Machine-learning estimates, not calculations

1. Au (100)/TmAu (111): ML-predicted r2SCAN+rVV10 work of separation 3.14 J/m²
2. BaF2 (110) (fluorite type) covered by Ga (010): ML-predicted r2SCAN+rVV10 (remark: this method failed a lab check: a work of adhesion's change between two substrates) work of separation 0.4 J/m²
3. Pt3Sn(111) on MgSiN2(100) (β-NaFeO2 structure): ML-predicted r2SCAN+rVV10 (remark: this method failed its lab check) work of separation 2.17 J/m²
4. Pr (0001)/YH2 (110): ML-predicted r2SCAN+rVV10 work of separation 1.53 J/m²
5. BaBiO3 (111)/RbO (001): ML-predicted r2SCAN+rVV10 work of separation 0.46 J/m²
6. cubic CsPbBr3 (100)/orthorhombic BaTiO3 (010): ML-predicted r2SCAN+rVV10 work of separation 0.73 J/m²
7. Ta (111)/NdMg2 (111): ML-predicted r2SCAN+rVV10 work of separation 3.04 J/m²
8. Sc2Se3 (001)/GaSb (110): ML-predicted r2SCAN+rVV10 work of separation 0.35 J/m²
9. KCl (110)/CaTiO3 (100): ML-predicted r2SCAN+rVV10 work of separation 0.48 J/m²
10. LiCl (100)/BaTiF6 (01-12): ML-predicted r2SCAN+rVV10 work of separation 0.46 J/m²
11. KCl (100)/SrCaSn (100): ML-predicted r2SCAN+rVV10 work of separation 0.37 J/m²
12. CoSi (110)/RbBr (110): ML-predicted r2SCAN+rVV10 (remark: this method failed a lab check: work of separation) work of separation 0.35 J/m²